A fitted model's guesses for possibly hypothetical materials (not simulated directly):

We ran ML-r²SCAN on Ca2Ag3Zn [Cm, monoclinic] and found that its plasma energy ħω_p is 4.7 eV.